formula & space group & functional & predicted Eg (direct) [eV] \\
\hline
YbMgRhH4 & No. 18 & ML-DFT-HSE06 & 1.7 \\
Sr2BiInS5 & No. 36 & ML-r2SCAN+rVV10 & 2.3 \\
LuScZnSe4 & Fd-3m & ML-DFT-HSE06 & 1.0 \\
Cu2BiH6C9S3N6 & P21 & ML-DFT-HSE06 & 2.5 \\